crystal  symmetry  functional  refractive index at long wavelengths
C7H5F3O6  #2  ML-r2SCAN+rVV10 shifted to the HSE06 gap  1.563
Pb4AtBr7  #156  ML-r2SCAN+rVV10 shifted to the HSE06 gap  2.28
Cs6SnBr8  #148  ML-r2SCAN+rVV10 shifted to the HSE06 gap  1.78
Ba4MnTiO8  #65  ML-r2SCAN+U shifted to the HSE06 gap  2.18
Ba3SrO4  Cmmm  ML-r2SCAN shifted to the HSE06 gap  1.91
Co2FeSnO6  #146  ML-r2SCAN+U shifted to the HSE06 gap  2.26
C12H13CdAsO6Se2  P21  ML-r2SCAN+rVV10 shifted to the HSE06 gap  1.82
SrHg2F6  #162  ML-r2SCAN shifted to the HSE06 gap  1.584
KSrTeS  P21/m  ML-r2SCAN+rVV10 shifted to the HSE06 gap  2.28
Zr2O3Te  #14  ML-r2SCAN+rVV10 shifted to the HSE06 gap  2.71
CsTcPd2Se2S2  I-42m  ML-r2SCAN shifted to the HSE06 gap  2.80
Ta2O5  #19  ML-r2SCAN shifted to the HSE06 gap  2.05
C3H6F3O3SrSe2  #2  ML-r2SCAN+rVV10 shifted to the HSE06 gap  1.78
TaHoO4  #1  ML-r2SCAN shifted to the HSE06 gap  2.06
AgMg(CO3)2  #2  ML-r2SCAN shifted to the HSE06 gap  1.98
AuGeI5  C2/c  ML-r2SCAN+rVV10 shifted to the HSE06 gap  2.46
V2SiS4  #14  ML-r2SCAN+rVV10 shifted to the HSE06 gap  2.90
Na2Zn2Ag3TeS3Br7  R-3  ML-r2SCAN shifted to the HSE06 gap  2.25
Na4Fe2Cu2TeO10  #9  ML-r2SCAN shifted to the HSE06 gap  1.98
LiAlSnSe4  #82  ML-r2SCAN shifted to the HSE06 gap with spin–orbit coupling  2.42
TlAgBr2Cl2  #15  ML-r2SCAN+rVV10 shifted to the HSE06 gap  2.26
Ba2Sr3O5  #164  ML-r2SCAN shifted to the HSE06 gap  1.87
Sr7H12Cl2  #174  ML-r2SCAN shifted to the HSE06 gap  1.88
PbCeV2O8  #119  ML-r2SCAN shifted to the HSE06 gap  2.40